Neither calculated nor measured, every value below is a machine-learned model's estimate of what the named method would find. Some random noise has been added.

Evaluating the separation energy per unit area (after relaxation, impurity kept on the side that minimizes the energy) for Sn (100) bonded to NbO (110) with titanium at a dose of 1.2e15 cm^-2 in between (remark: not checked against measurements) with surrogate r2SCAN gives about 2.5 J/m².
With exchange and correlation described by surrogate r²SCAN+rVV10, the relaxed work of separation (cost per unit area of detaching the film, with the impurity on the more favourable face) for LiTaO3 (10-10) covered first with 1.2e15 boron atoms per square centimetre and then with V (110) (remark: this method failed a lab check: a work of adhesion's change between two substrates) is 1.4 J/m².
With the surrogate r²SCAN+rVV10 functional, the relaxed separation work for Sn (100) bonded to Pd2Si (11-21) with chlorine at a dose of 2.8e14 cm^-2 in between (remark: this method has passed no lab check, and failed one on pairs that react) works out to 1.14 J/m².
For a system consisting of the interface between Sr (111) and W-terminated WC (0001) containing 1.71 ML of hydrogen (remark: this method has passed no lab check, and failed one on pairs that react), the surrogate r²SCAN+rVV10 relaxed adhesion energy (work per area to split the interface, minimized over which surface keeps the impurity) is 1.79 J/m².
In this work, the capture energy (drop in energy on adding one neutral interstitial to the neutral cluster) for a vacant site bordered by four In in substitutional positions in diamond cubic Si (Fd-3m, No. 227) with interstitial niobium attached at the surrogate HSE06 level is about 1.0 eV.
Result for the Cr_i defect at the plane of contact between Ti and Ge (110) (remark: an idealized interface), surrogate r2SCAN level, energy of segregation (dopant at the optimal interface site minus dopant in the semiconductor): about -3.3 eV.
In this work, the segregation energy (final minus initial energy as the dopant leaves the semiconductor interior for the best interface site) for a single hafnium interstitial at the interface of a-ErLaO3 on Si (001) (remark: an idealized interface; a learned potential made the glass) at the surrogate r2SCAN level is about -7.7 eV.
Estimated pairing energy for neutral pair from neutral constituents (positive means attraction) for La replacing Sn paired with the Sc interstitial in α-SnO (P4/nmm) (surrogate HSE06): 0.8 eV.
For Ag (001) on BaF2 (111) with a sheet density of 5.1e14 oxygen atoms per cm² trapped beneath the film (remark: this method failed a lab check: a work of adhesion's change between two substrates), the interfacial work of separation (both surfaces relaxed, impurity retained by the one that binds it more strongly) at the surrogate r²SCAN+rVV10 level of theory is 0.5 J/m².
If surrogate HSE06 is used for the tungsten interstitial added to a vacant site bordered by four Se in substitutional positions in diamond-cubic Ge (Fd-3m), the resulting incremental binding energy (separate cluster and interstitial minus the combined complex, all neutral) is 1.7 eV.
What does surrogate HSE06 give for the binding energy Eb (neutral defects, positive = bound) of Li on Zn's site next to interstitial Li in zinc-blende ZnS (F-43m)? 3.50 eV.
